Task: estimate the ML-DFT-r2SCAN result for BaCaPt(001) (P21/m).
Answer: r²SCAN adsorption energy of CO -1.01 eV